Task: estimate the ML-HSE06 with spin–orbit coupling result for Al<sub>x</sub>Ga<sub>1−x</sub>As (x = 0.5)/In<sub>x</sub>Al<sub>1−x</sub>As (x = 0.0625), coherently strained to (001)-oriented Ge (remark: this method failed a lab check).
Answer: valence band offset E<sub>v</sub>(Al<sub>0.5</sub>Ga<sub>0.5</sub>As) − E<sub>v</sub>(In<sub>0.0625</sub>Al<sub>0.9375</sub>As) 0.24 eV

Task: estimate the ML-HSE06 with spin–orbit coupling result for Si0.625Ge0.25Sn0.125/In0.375Al0.625P on Si(001) (remark: this method failed a lab check).
Answer: valence band offset E<sub>v</sub>(Si<sub>0.625</sub>Ge<sub>0.25</sub>Sn<sub>0.125</sub>) − E<sub>v</sub>(In<sub>0.375</sub>Al<sub>0.625</sub>P) 1.04 eV

Task: estimate the ML-HSE06 with spin–orbit coupling result for ZnS<sub>0.25</sub>Se<sub>0.5</sub>Te<sub>0.25</sub>/Al<sub>0.625</sub>Ga<sub>0.375</sub>As<sub>0.6875</sub>P<sub>0.3125</sub>, coherently strained to (001)-oriented GaAs (remark: this method failed a lab check).
Answer: valence band offset E<sub>v</sub>(ZnS<sub>0.25</sub>Se<sub>0.5</sub>Te<sub>0.25</sub>) − E<sub>v</sub>(Al<sub>0.625</sub>Ga<sub>0.375</sub>As<sub>0.6875</sub>P<sub>0.3125</sub>) -0.17 eV

Task: estimate the ML-HSE06 with spin–orbit coupling result for Si<sub>1−x</sub>Ge<sub>x</sub> (x = 0.9375)/Si<sub>1−x</sub>Ge<sub>x</sub> (x = 0.25), coherently strained to (001)-oriented Si<sub>0.25</sub>Ge<sub>0.75</sub> (remark: this method failed a lab check).
Answer: valence band offset E<sub>v</sub>(Si<sub>0.0625</sub>Ge<sub>0.9375</sub>) − E<sub>v</sub>(Si<sub>0.75</sub>Ge<sub>0.25</sub>) 0.47 eV

Task: estimate the ML-HSE06 with spin–orbit coupling result for Al<sub>x</sub>Ga<sub>1−x</sub>N (x = 0.125)/GaSb, coherently strained to (0001)-oriented Al<sub>0.25</sub>Ga<sub>0.75</sub>N (remark: this method failed a lab check).
Answer: valence band offset E<sub>v</sub>(Al<sub>0.125</sub>Ga<sub>0.875</sub>N) − E<sub>v</sub>(GaSb) -1.99 eV

Task: estimate the ML-HSE06 with spin–orbit coupling result for Ge/Si0.375Ge0.625 on Si(110) (remark: this method failed a lab check).
Answer: valence band offset E<sub>v</sub>(Ge) − E<sub>v</sub>(Si<sub>0.375</sub>Ge<sub>0.625</sub>) 0.42 eV

Q: What does ML-HSE06 with spin–orbit coupling give for In<sub>x</sub>Ga<sub>1−x</sub>As (x = 0.125)/In<sub>0.3125</sub>Al<sub>0.5</sub>Ga<sub>0.1875</sub>As<sub>0.625</sub>P<sub>0.375</sub>, coherently strained to (001)-oriented GaAs<sub>0.5625</sub>P<sub>0.4375</sub> (remark: this method failed a lab check)?
A: The valence band offset E<sub>v</sub>(In<sub>0.125</sub>Ga<sub>0.875</sub>As) − E<sub>v</sub>(In<sub>0.3125</sub>Al<sub>0.5</sub>Ga<sub>0.1875</sub>As<sub>0.625</sub>P<sub>0.375</sub>) is 0.44 eV.

Q: What does ML-HSE06 with spin–orbit coupling give for GaSb/In<sub>x</sub>Ga<sub>1−x</sub>Sb (x = 0.125), coherently strained to (001)-oriented InP (remark: this method failed a lab check)?
A: The valence band offset E<sub>v</sub>(GaSb) − E<sub>v</sub>(In<sub>0.125</sub>Ga<sub>0.875</sub>Sb) is -0.05 eV.

Q: What does ML-HSE06 with spin–orbit coupling give for GaP<sub>1−x</sub>Sb<sub>x</sub> (x = 0.4375)/In<sub>x</sub>Al<sub>1−x</sub>As (x = 0.8125), coherently strained to (001)-oriented GaAs (remark: this method failed a lab check)?
A: The valence band offset E<sub>v</sub>(GaP<sub>0.5625</sub>Sb<sub>0.4375</sub>) − E<sub>v</sub>(In<sub>0.8125</sub>Al<sub>0.1875</sub>As) is 0.14 eV.

Q: What does ML-HSE06 with spin–orbit coupling give for MgS<sub>1−x</sub>Se<sub>x</sub> (x = 0.5)/In<sub>0.1875</sub>Al<sub>0.8125</sub>As<sub>0.3125</sub>Sb<sub>0.6875</sub>, coherently strained to (001)-oriented GaSb (remark: this method failed a lab check)?
A: The valence band offset E<sub>v</sub>(MgS<sub>0.5</sub>Se<sub>0.5</sub>) − E<sub>v</sub>(In<sub>0.1875</sub>Al<sub>0.8125</sub>As<sub>0.3125</sub>Sb<sub>0.6875</sub>) is -2.07 eV.

Q: What does ML-HSE06 with spin–orbit coupling give for Zn0.5Cd0.5Se/AlSb on InAs0.625Sb0.375(001) (remark: this method failed a lab check)?
A: The valence band offset E<sub>v</sub>(Zn<sub>0.5</sub>Cd<sub>0.5</sub>Se) − E<sub>v</sub>(AlSb) is -0.89 eV.

Task: estimate the ML-HSE06 with spin–orbit coupling result for In<sub>0.125</sub>Al<sub>0.5</sub>Ga<sub>0.375</sub>Sb/In<sub>0.1875</sub>Al<sub>0.0625</sub>Ga<sub>0.75</sub>As<sub>0.125</sub>Sb<sub>0.875</sub>, coherently strained to (001)-oriented InP (remark: this method failed a lab check).
Answer: valence band offset E<sub>v</sub>(In<sub>0.125</sub>Al<sub>0.5</sub>Ga<sub>0.375</sub>Sb) − E<sub>v</sub>(In<sub>0.1875</sub>Al<sub>0.0625</sub>Ga<sub>0.75</sub>As<sub>0.125</sub>Sb<sub>0.875</sub>) -0.11 eV

Q: What does ML-HSE06 with spin–orbit coupling give for In<sub>x</sub>Ga<sub>1−x</sub>As (x = 0.8125)/In<sub>0.1875</sub>Al<sub>0.8125</sub>As<sub>0.75</sub>Sb<sub>0.25</sub>, coherently strained to (110)-oriented GaSb (remark: this method failed a lab check)?
A: The valence band offset E<sub>v</sub>(In<sub>0.8125</sub>Ga<sub>0.1875</sub>As) − E<sub>v</sub>(In<sub>0.1875</sub>Al<sub>0.8125</sub>As<sub>0.75</sub>Sb<sub>0.25</sub>) is 0.03 eV.

Q: What does ML-HSE06 with spin–orbit coupling give for Si<sub>1−x</sub>Ge<sub>x</sub> (x = 0.5)/Si<sub>1−x</sub>Ge<sub>x</sub> (x = 0.25), coherently strained to (110)-oriented Si<sub>0.25</sub>Ge<sub>0.75</sub> (remark: this method failed a lab check)?
A: The valence band offset E<sub>v</sub>(Si<sub>0.5</sub>Ge<sub>0.5</sub>) − E<sub>v</sub>(Si<sub>0.75</sub>Ge<sub>0.25</sub>) is 0.13 eV.

Task: estimate the ML-HSE06 with spin–orbit coupling result for In<sub>x</sub>Al<sub>1−x</sub>As (x = 0.8125)/In<sub>0.25</sub>Al<sub>0.75</sub>As<sub>0.25</sub>Sb<sub>0.75</sub>, coherently strained to (001)-oriented GaSb (remark: this method failed a lab check).
Answer: valence band offset E<sub>v</sub>(In<sub>0.8125</sub>Al<sub>0.1875</sub>As) − E<sub>v</sub>(In<sub>0.25</sub>Al<sub>0.75</sub>As<sub>0.25</sub>Sb<sub>0.75</sub>) -0.24 eV

Q: What does ML-HSE06 with spin–orbit coupling give for In<sub>x</sub>Ga<sub>1−x</sub>P (x = 0.5625)/Al<sub>0.9375</sub>Ga<sub>0.0625</sub>As<sub>0.3125</sub>P<sub>0.6875</sub>, coherently strained to (110)-oriented GaAs (remark: this method failed a lab check)?
A: The valence band offset E<sub>v</sub>(In<sub>0.5625</sub>Ga<sub>0.4375</sub>P) − E<sub>v</sub>(Al<sub>0.9375</sub>Ga<sub>0.0625</sub>As<sub>0.3125</sub>P<sub>0.6875</sub>) is 0.31 eV.